Crystal & Symmetry & Theory & Interband part of Im ε(ω) at a photon energy of 0.75 eV \\
\hline
orthorhombic Mg2Pt4Ga3 & #64 & ML-r2SCAN & 69 \\
monoclinic Y7Al3SnRu2 & #6 & ML-r2SCAN & 39.1 \\